Estimates, from a fitted model

The room-temperature ML-estimated formation enthalpy of KTh3ZrTl9F26 comes to -3.06 eV/atom.